Surrogate-model predictions

ML-r2SCAN+rVV10 gives the orthorhombic yttrium monosilicide (010)/trigonal magnesium antimonide (01-11) interface (remark: this method failed a lab check: work of separation) a work of separation of 1.04 J/m2.
ML-r2SCAN+rVV10 gives Pnma PtSi(101) on P-3m1 ZrTe2(0001) a work of separation of 0.73 J/m2.
ML-r2SCAN+rVV10 predicts that the Fe2P-type palladium silicide (0001)/rhombohedral Sb2TeSe2 (0001) interface (remark: this method failed a lab check: work of separation) has a work of separation of 0.91 J/m2.
ML-r2SCAN+rVV10 gives the cubic Pd3Sn (110)/cubic boron phosphide (110) interface (remark: this method failed a lab check: work of separation) a work of separation of 2.62 J/m2.